Thanks — so Cd0.59Be0.41S has an ML-estimated maximum zone-centre phonon frequency of 580 cm^-1, right?
Thanks — so DySb0.9N0.1 has an ML-estimated maximum zone-centre phonon frequency of 220 cm^-1, right?
Thanks — so NiP1.8V0.2O6 has an ML-estimated maximum zone-centre phonon frequency of 1200 cm^-1, right?
Thanks — so AgAl0.05Ga0.95O2 has an ML-estimated maximum zone-centre phonon frequency of 640 cm^-1, right?
Thanks — so KMnOF has an ML-estimated maximum zone-centre phonon frequency of 470 cm^-1, right?
Thanks — so NaCd7Sb4P has an ML-estimated maximum zone-centre phonon frequency of 200 cm^-1, right?
Thanks — so LiInAs2O7 has an ML-estimated maximum zone-centre phonon frequency of 1100 cm^-1, right?
Thanks — so GdB4Rh3O12 has an ML-estimated maximum zone-centre phonon frequency of 1400 cm^-1, right?